Properties predicted by machine learning for real and hypothetical materials (not first-principles results):

| formula | method | estimated second layer's gap [eV] |
|---|---|---|
| Sb/Si$_{0.84375}$Ge$_{0.15625}$ (substrate: GaAs(001)) | ML-HSE06+SOC | 0.76 |
| Li/Si$_{0.34375}$Ge$_{0.65625}$ (substrate: Si$_{0.5}$Ge$_{0.5}$(001)) | ML-HSE06+SOC | 0.91 |
| In$_{0.5625}$Ga$_{0.4375}$As$_{0.1875}$P$_{0.8125}$/In$_{0.1875}$Al$_{0.8125}$As$_{0.875}$P$_{0.125}$ (substrate: InP(001)) | ML-HSE06+SOC | 1.70 |
| AlP/Al0.125Ga0.875As0.75Sb0.25 on GaAs(001) | ML-HSE06+SOC | 1.13 |
| Cd$_{0.6875}$Mg$_{0.3125}$Se/Ge (substrate: AlP$_{0.625}$Sb$_{0.375}$(001)) | ML-HSE06+SOC | 0.561 |
| InP0.625Sb0.375/In0.5625Al0.1875Ga0.25As on In0.125Ga0.875Sb(001) | ML-HSE06+SOC | 0.396 |
| Al$_{0.8125}$Ga$_{0.1875}$As$_{0.625}$P$_{0.375}$/In$_{0.375}$Ga$_{0.625}$As$_{0.3125}$P$_{0.6875}$ (substrate: GaAs(001)) | ML-HSE06+SOC | 1.62 |
| Al0.6875Ga0.3125As0.375P0.625/Zn0.3125Cd0.25Mg0.4375S on GaAs(001) | ML-HSE06+SOC | 3.32 |